1. trigonal AuCoSeO6 [P-31c]: ML-r2SCAN energy separation to the next conduction band of the same spin 0.02 eV
2. trigonal K2NaAu3(CN)6 [P-31m]: ML-r2SCAN Poisson's ratio 0.325
3. glaserite-type Cs3NaMo2O8, 300 K: ML-r2SCAN κL along c 0.60 W m-1 K-1
4. tetragonal Hf3Pt12Au [P4/mmm]: ML-r2SCAN density of states at the Fermi level 0.546 per eV per atom
5. tetragonal RhH2Pt [P4/mmm]: ML-r2SCAN spin-orbit-corrected cohesive energy E_coh 3.87 eV per atom
6. rhombohedral Ca3Hf2Mg9Se16 [R32]: ML-r2SCAN+rVV10 modulus of elasticity 82 GPa
7. tetragonal CsZn4Sb3 [P4/mmm]: ML-r2SCAN+rVV10 phonon free energy at 50 K 16.9 meV/atom
8. orthorhombic Pd4Cu3Sb [Pmma]: ML-r2SCAN density of states at the Fermi level 0.318 per eV per atom
9. orthorhombic CaSnO3 (001) on top of trigonal Se (10-10): ML-r2SCAN+rVV10 interface dipole potential 0.14 eV
10. tetragonal ORh2P2(1 0 3) surface [I4/mmm]: ML-r2SCAN isotropic part of the surface stress tensor (positive for tension) 0.80 N/m
11. triclinic Ge4SeS3 [P-1], Ga_{Ge} center, in the growth regime where the defect forms most readily: ML-r2SCAN+rVV10 with HSE06 band edges (remark: further charges may be stable) formation energy at the VBM for charge state 0 1.17 eV
12. monoclinic Y8SiBi4As2Rh [C2/m]: ML-r2SCAN+rVV10 resistivity–mean free path product along the best axis 35.3 ×10⁻¹⁶ Ω m²
13. Ga3Ag4As6Pd2Au6 [P63/mmc]: ML-r2SCAN spectral reflectance R(λ) at 650 nm 60.1 %
14. tetragonal BaSrRh2Ge2 [P4mm]: ML-r2SCAN volumetric mass density 5.95 g/cm^3
15. monoclinic MgPt6Ge [P2/m]: ML-r2SCAN elastic stiffness C13 171 GPa
16. orthorhombic CaH2 (calcium dihydride) [Pnma]: ML-r2SCAN shifted to the HSE06 gap+SOC ideal solar cell efficiency η (thickness L = 0.5 μm, direct absorption) 0.0 %